Neural-network predictions for materials that may not exist:

N8 Sm1 Ti4 (R-3m), V_{Sm} migration, ion charge: 2, path: the easiest
functional: ML-r²SCAN+U on a learned potential's paths
migration energy ΔE_m: 2.37 eV

Ga1 Sb1 Te3 (Pnma), migration of the Ga interstitial, ion charge: 3, path: the easiest
functional: ML-r²SCAN+rVV10 on a learned potential's paths
migration energy ΔE_m: 0.53 eV

delta-AlO(OH) (Pmn2_1), V_{O} migration, ion charge: -2, path: the easiest
functional: ML-r²SCAN+rVV10 on a learned potential's paths
migration energy ΔE_m: 1.58 eV

ThO2 (Pbca), O migration by the vacancy mechanism, charge: -2, path: the easiest
functional: ML-r²SCAN on a learned potential's paths
migration energy ΔE_m: 0.54 eV

LaGd3S6 (P21/m), Gd migration by the vacancy mechanism, charge: 2, path: the easiest
functional: ML-HSE06 on a learned potential's paths
migration energy ΔE_m: 1.51 eV

O6 Sc1 Y3 (R-3), V_{O} migration, ion charge: -2, path: the easiest
functional: ML-r²SCAN on a learned potential's paths
migration energy ΔE_m: 0.92 eV

Si2 Ta1 (P6_222), migration of the Si interstitial, path: the easiest
functional: ML-r²SCAN on a learned potential's paths
migration energy ΔE_m: 0.52 eV

InTaO4 (P-1), In migration by the vacancy mechanism, charge: 3, path: the easiest
functional: ML-r²SCAN on a learned potential's paths
migration energy ΔE_m: 2.19 eV

Cd4 Hg4 Mg2 Se5 Te5 (Amm2), V_{Mg} migration, ion charge: 3, path: the easiest
functional: ML-r²SCAN+rVV10 on a learned potential's paths
migration energy ΔE_m: 1.07 eV

SrO (Fm-3m), O migration by the vacancy mechanism, charge: -2, path: the easiest
functional: ML-HSE06 on a learned potential's paths
migration energy ΔE_m: 1.59 eV

Ca1 Cu2 O4 Sr1 (Amm2), V_{O} migration, ion charge: -2, path: the easiest
functional: ML-r²SCAN on a learned potential's paths
migration energy ΔE_m: 0.92 eV

Ba2CdS3 (Pnma), Cd migration by the vacancy mechanism, charge: 2, path: the easiest
functional: ML-r²SCAN on a learned potential's paths
migration energy ΔE_m: 1.67 eV